# Estimates from a network trained on simulations for possibly hypothetical materials

crystal  space group  theory  result
Mg3V4Cd3O16  I4mm, tetragonal  ML-r²SCAN  r2SCAN band gap without spin-orbit coupling 3.16 eV
SrCa2Pd6O15  Cm  ML-r²SCAN  sum of infrared (IR) band intensities 13389 km/mol
Pd5Rh  P4/mmm, tetragonal  ML-r²SCAN  dip reflectance 66.1 %
CaYAg4  Immm, orthorhombic  ML-r²SCAN  elastic constant C66 24.7 GPa
Y4(W4O10)(SeO4)4  P-1, triclinic  ML-r²SCAN + spin-orbit coupling  r²SCAN bandgap including SOC 3.65 eV
NdRhSi2  Cmcm, orthorhombic  ML-r²SCAN  elastic constant C11 182 GPa
K3GaAl4O9  P21/m, monoclinic  ML-r²SCAN  predicted ∂E_g/∂(ln V) -6.24 eV
Ag3FeAs2O6  P-3m1, trigonal  ML-HSE06  saturation magnetic polarisation J_s 0.000 T
Ag2Au3In  Cmmm  ML-r²SCAN  ħω_p (max) 8.19 eV
GdV2  P63/mmc, hexagonal  ML-r²SCAN  solar absorptance of an opaque sample 39.6 %
YLiTe2  P-3m1, trigonal  ML-r²SCAN+rVV10  hole effective mass along the c axis 0.42 m_e
Pm-3m ErMg(111)/P63/m Si3N4(10-10) interface  -  ML-r²SCAN+rVV10  interface dipole Δ -1.92 eV